Estimated by a model fitted to DFT

Q: What does ML-predicted r²SCAN give for Seᵢ migration in diamond-cubic carbon (No. 227) (neutral)?
A: The migration barrier is 5.49 eV.

Task: estimate the ML-estimated r²SCAN result for the nitrogen–vacancy pair moving on the fluorine sublattice in orthorhombic yttrium trifluoride (No. 62) (-3 charge state).
Answer: migration barrier 1.81 eV

Task: estimate the surrogate HSE06 result for Sᵢ migration in tetragonal stannous oxide (No. 129) (-2 charge state).
Answer: migration barrier 0.47 eV

Q: What does ML-predicted HSE06 give for the manganese–vacancy pair moving on the carbon sublattice in 4H-silicon carbide (No. 186) (+1 charge state)?
A: The migration barrier is 5.28 eV.

Q: What does ML-r²SCAN give for the phosphorus–vacancy pair moving on the tungsten sublattice in bcc tungsten (No. 229)?
A: The migration barrier is 1.93 eV.

Q: What does ML-estimated r²SCAN give for Crᵢ migration in zinc-blende gallium(III) arsenide (No. 216) (+3 charge state)?
A: The migration barrier is 1.34 eV.

Task: estimate the ML-HSE06 result for Ag migration by the interstitial mechanism in GeO2 (P3121) (α-quartz, charge +2).
Answer: migration barrier 0.27 eV

Q: What does estimated r²SCAN give for H migration by the vacancy mechanism in Ge (Fd-3m) (diamond-cubic, on Ge's site, paired with a vacancy of Ge, charge -1)?
A: The migration barrier is 1.69 eV.

Task: estimate the ML-r²SCAN result for the nitrogen–vacancy pair moving on the silicon sublattice in orthorhombic nickel monosilicide (No. 62).
Answer: migration barrier 1.69 eV

Task: estimate the ML-predicted r²SCAN result for Geᵢ migration in corundum aluminium oxide (No. 167) (-2 charge state).
Answer: migration barrier 1.71 eV

Task: estimate the ML-estimated r²SCAN result for Teᵢ migration in rock-salt magnesia (No. 225) (neutral).
Answer: migration barrier 1.02 eV

Q: What does estimated HSE06 give for Asᵢ migration in rhombohedral lithium tantalate (No. 161) (+1 charge state)?
A: The migration barrier is 0.94 eV.

Task: estimate the ML-r²SCAN result for Sᵢ migration in hexagonal lanthanum(III) oxide (No. 164) (neutral).
Answer: migration barrier 0.91 eV

Q: What does ML-estimated r²SCAN give for Coᵢ migration in wurtzite aluminum nitride (No. 186) (+2 charge state)?
A: The migration barrier is 1.57 eV.

Task: estimate the estimated r²SCAN result for the phosphorus–vacancy pair moving on the cobalt sublattice in hcp cobalt (No. 194).
Answer: migration barrier 0.83 eV

Task: estimate the surrogate r²SCAN result for Arᵢ migration in zinc-blende cadmium telluride (No. 216) (neutral).
Answer: migration barrier 0.72 eV